# Approximate values from a learned model for real and hypothetical materials (not calculations)

At the ML-r2SCAN+rVV10 with HSE06 band edges level, a ScPd3 (100) (Pm-3m) contact on ScAlN2 (100) (Pmc2_1) [wurtzite (11-20)] (remark: this method failed a lab check) shows an Ec − EF at the interface of 2.12 eV. According to ML-r2SCAN+rVV10 with HSE06 band edges, a TmMg (100) (Pm-3m) contact on InGaSb2 (100) (P-4m2) [zincblende (110)], lattice match 3 (remark: this method failed a lab check; 4f levels left out) has an Ec − EF at the interface of -0.01 eV. At the ML-r2SCAN+rVV10 with HSE06 band edges level, I4/mmm SrGa4(101) on I-42d AgAlS2(101) (remark: this method failed a lab check) shows an Ec − EF at the interface of 1.24 eV. According to ML-r2SCAN+rVV10 with HSE06 band edges, C2/m Ni3Sn4(100) on F-43m AlAs(100), fit 2 (remark: this method failed a lab check) has an Ec − EF at the interface of 1.04 eV. According to ML-r2SCAN+rVV10 with HSE06 band edges, P-6m2 NbN(10-10) on Cmc21 BaZnF4(010) (remark: this method failed a lab check) has an Ec − EF at the interface of 2.83 eV. At the ML-r2SCAN+rVV10 with HSE06 band edges level, a Sr2NiGe (110) (Fm-3m) contact on SrTiO3 (110) (Pm-3m) (remark: this method failed a lab check) shows an Ec − EF at the interface of 0.10 eV. At the ML-r2SCAN+rVV10 with HSE06 band edges level, a MoO2 (100) (P4_2/mnm) contact on CdP2 (100) (Pna2_1) (remark: this method failed a lab check) shows an Ec − EF at the interface of 1.65 eV. At the ML-r2SCAN+rVV10 with HSE06 band edges level, a TiSi (210) (Pnma) contact on RbLuSe2 (0001) (R-3m), lattice match 2 (remark: this method failed a lab check) shows an Ec − EF at the interface of 2.69 eV. According to ML-r2SCAN+rVV10 with HSE06 band edges, a C (0001) (P6_3/mmc) contact on AgCl (100) (Fm-3m) (remark: this method failed a lab check) has an Ec − EF at the interface of 0.99 eV. At the ML-r2SCAN+rVV10 with HSE06 band edges level, a Hf (0001) (P6_3/mmc) contact on InGaZnO4 (11-20) (R3m) (remark: this method failed a lab check) shows an Ec − EF at the interface of -0.22 eV. According to ML-r2SCAN+rVV10 with HSE06 band edges, I4/mcm W5Si3(110) on P42/nmc HfO2(100) (remark: this method failed a lab check) has an Ec − EF at the interface of 2.20 eV. According to ML-r2SCAN+rVV10 with HSE06 band edges, a ZrSi2 (010) (Cmcm) contact on Rb2HgO2 (001) (I4/mmm) (remark: this method failed a lab check) has an Ec − EF at the interface of 1.01 eV.